Estimates, from a fitted model

# ML-estimated bandgap [eV]; ML-estimated Debye temperature θ_D [K]; ML-estimated volume per atom [Å³ per atom]; ML-estimated enthalpy of formation from the elements [eV/atom]; ML-estimated optical dielectric constant
Ba₂Sm₀.₉₇Sb₀.₀₃InSe₅ = 2.24, 204, 29.8, -1.82, 6.1
MnSi₀.₇Ge₀.₃H₃ = 2.86, 447, 9.91, -0.10, 5.5
Ba4La3S8Cl = 3.10, 239, 29.0, -2.47, 5.0
SrCdSnS₄ = 2.63, 232, 25.8, -1.13, 5.1
Ba₁₀Eu₂N₃Cl₁₇ = 2.51, 193, 29.1, -2.53, 3.3
LuSbO₄ = 4.20, 407, 12.15, -2.67, 3.8
As₀.₉C₄Cl₅Cu₂H₁₂P₀.₁ = 3.25, 217, 13.32, -0.31, 2.9
Tb₂O₂.₇₅S₀.₂₅ = 4.29, 400, 15.39, -3.85, 4.1